Estimates, from a fitted model

For each compound: ML-estimated lattice thermal conductivity [W/(m K)]; ML-estimated formation enthalpy [eV/atom]; ML-estimated Debye temperature [K]
Eu3InSb3, 0.9, -1.02, 180
Nd0.54Tm0.36Fe4Sb12, 1.1, -0.21, 300
EuTiGe, 4.2, -0.70, 260
Er0.2Ho0.8N, 9, -1.95, 480
FeTeGe2, 3.0, -0.14, 270
CoNb0.765SbV0.085, 3.6, -0.34, 360
RuGe0.1Sb2Te0.9, 1.3, -0.28, 240
TlBaSe4, 0.66, -0.91, 160